Estimated by a model fitted to DFT

compound & functional & remark & W_sep [J m⁻²] \\
\hline
Pm-3m CoGa(110) on Fm-3m Co2FeSi(111) & ML-r2SCAN+rVV10 & - & 3.77 \\
γ′-Cu3Al (001) on monoclinic MgV2O6 (001) & ML-r2SCAN+rVV10 & this method failed a lab check: work of separation & 0.96 \\
film of Al (001) on anti-anatase-structured Mo2N (101) & ML-r2SCAN+rVV10 & this method has passed no lab check, and failed one on pairs that react & 3.18 \\
fcc Rh (100) on triclinic HfZrO4 (101) [baddeleyite (-101)] & ML-r2SCAN+rVV10 & this method failed a lab check: work of separation & 1.62 \\
F-43m AlP(100) on Pnma Bi2S3(100) & ML-r2SCAN+rVV10 & - & 0.65 \\
tetragonal InGaAs2 (100) [zincblende (110)] on monoclinic MgWO4 (110) & ML-r2SCAN+rVV10 & - & 0.4 \\
orthorhombic Ir2Si (001) on fcc Co (111) & ML-r2SCAN+rVV10 & - & 3.76 \\
orthorhombic Bi2GeO5 (100) on cubic RbBr (100) & ML-r2SCAN+rVV10 & - & 0.43 \\
cubic LaRu2 (111) on TiO2 (101) (P4_2/mnm) & ML-r2SCAN+rVV10 & this method failed a lab check: work of separation & 2.09 \\
orthorhombic FeAl3Si2 (110) on hexagonal BaAgP (10-10) & ML-r2SCAN+rVV10 & this method failed a lab check: work of separation & 1.18 \\
bcc Li (110) on orthorhombic LaOS (201) & ML-r2SCAN+rVV10 & this method failed a lab check: work of separation & 2.09 \\
MAX-phase Ti2AlN (0001) on orthorhombic W2C (111) & ML-r2SCAN+rVV10 & - & 4.82 \\
cubic Co2MnSi (110) on tetragonal Zr5Te4 (100) & ML-r2SCAN+rVV10 & - & 1.63 \\
hexagonal Pt2Si3 (0001) on tetragonal Y2BiO2 (101) & ML-r2SCAN+rVV10 & - & 1.8 \\
Pmmn RuB2(001) on R-3m BaGeF6(01-12) & ML-r2SCAN+rVV10 & this method failed a lab check: work of separation & 0.89 \\
film of Al (001) on wurtzite-structured AlN (11−20) & ML-r2SCAN+rVV10 & this method failed its lab check & 1.98 \\
Pnnm FeAs2(010) on Pm-3m SrMnO3(110) & ML-r2SCAN+rVV10 & - & 1.27 \\
rock-salt HgPo (100) on tetragonal SrGa4 (103) & ML-r2SCAN+rVV10 & - & 1.07 \\
film of Sc (0001) on zircon-structured ZrSiO4 (101) & ML-r2SCAN+rVV10 & this method failed a lab check: a work of adhesion's change between two substrates & 2.16 \\
MAX-phase V2GaC (0001) on hexagonal TiSe (10-10) & ML-r2SCAN+rVV10 & - & 3.11 \\
cubic FeNi3 (111) on cubic InAs (100) & ML-r2SCAN+rVV10 & this method failed a lab check: work of separation & 2.25 \\
Fm-3m HfN(100) on I4/mmm WSi2(001) & ML-r2SCAN+rVV10 & - & 3.07 \\
tetragonal Sr3Ti2O7 (001) on perovskite KMgH3 (110) & ML-r2SCAN+rVV10 & - & 0.45 \\
hexagonal AuSn (10-11) on NaCl-type NdTe (100) & ML-r2SCAN+rVV10 & - & 1.43 \\